crystal, symmetry, method, result
BaRh₄Sn₁₂ intermetallic, "P3m1, no. 156", ML-r2SCAN, bare plasma frequency ω_pl 2.70 eV
BaCu intermetallic, "P2₁/m, no. 11", ML-r2SCAN, bare plasma frequency ω_pl 2.69 eV
SrZnCo intermetallic, "P6₃/mmc, no. 194", "ML-r2SCAN, from the Fermi surface", average Drude plasma frequency 2.57 eV
Cr₂Ni₅Al intermetallic, "Pbam, no. 55", ML-r2SCAN, bare plasma frequency ω_pl 2.63 eV